Estimated by a model fitted to DFT

formula & theory & remark & interfacial work of separation [J/m^2] \\
\hline
film of Pd(111) on LuRh$_2$(110) & ML-predicted r2SCAN+rVV10 & - & 4.11 \\
F-43m InP(110) on Fm-3m Rb2O(111) & ML-predicted r2SCAN+rVV10 & - & 0.34 \\
film of SrRuO$_3$(010) on Nb$_3$Sn(100) & ML-predicted r2SCAN+rVV10 & - & 4.32 \\
film of MgO(100) on Rb$_2$HgO$_2$(101) & ML-predicted r2SCAN+rVV10 & - & 0.48 \\
film of SrHg(110) on Pt$_2$Si$_3$(0001) & ML-predicted r2SCAN+rVV10 & - & 2.02 \\
Fd-3m YIr2(111) on Fddd TiSi2(001) & ML-predicted r2SCAN+rVV10 & - & 3.73 \\
film of CrO$_2$(100) on NdZn(110) & ML-predicted r2SCAN+rVV10 & - & 3.21 \\
film of rhombohedral Al$_2$O$_3$(0001) on InSb(111)B & ML-predicted r2SCAN+rVV10 & - & 1.16 \\
film of Ni$_3$Sn$_4$(001) on Nb$_2$C(100) & ML-predicted r2SCAN+rVV10 & - & 2.82 \\
film of Ni$_2$Ge(101) on hexagonal BN(0001) & ML-predicted r2SCAN+rVV10 & this method failed a lab check: work of separation & 0.36 \\
film of HfW$_2$(110) on TmAu(100) & ML-predicted r2SCAN+rVV10 & - & 3.91 \\
film of hexagonal Co(0001) on Ru$_7$B$_3$(11$\bar{2}$0) & ML-predicted r2SCAN+rVV10 & - & 4.75 \\
film of Al(111) on SbI$_3$(10$\bar{1}$1) & ML-predicted r2SCAN+rVV10 & this method failed a lab check: work of separation & 0.72 \\
film of ZrB$_2$(0001) on TaSi$_2$(0001) & ML-predicted r2SCAN+rVV10 & - & 4.93 \\
film of Rh(100) on Zr$_3$Si(110) & ML-predicted r2SCAN+rVV10 & - & 5.76 \\
film of ZrTe$_2$(0001) on CoSn$_2$(100) & ML-predicted r2SCAN+rVV10 & - & 0.5 \\
I4/mmm TaNi2(001) on P42/mnm ZnF2(100) & ML-predicted r2SCAN+rVV10 & this method failed a lab check: work of separation & 1.09 \\
film of ScAs(100) on TiTe$_2$(0001) & ML-predicted r2SCAN+rVV10 & - & 0.43 \\
film of AlF$_3$(01$\bar{1}$2) on HfS$_3$(001) & ML-predicted r2SCAN+rVV10 & - & 0.18 \\
Pbcn FeAl3Si2(100) on P4/mbm Mo3B2(100) & ML-predicted r2SCAN+rVV10 & - & 4.18 \\
Fm-3m Th(110) on Pca21 ZrO2(110) & ML-predicted r2SCAN+rVV10 & this method failed a lab check: work of separation & 2.53 \\
film of Cu$_2$HgSiTe$_4$(001) on RuP$_2$(101) & ML-predicted r2SCAN+rVV10 & - & 1.22 \\
film of CuAl$_2$(110) on ZrSi(111) & ML-predicted r2SCAN+rVV10 & - & 2.22 \\
film of NdHg(111) on TaAs$_2$(20$\bar{1}$) & ML-predicted r2SCAN+rVV10 & - & 2.21 \\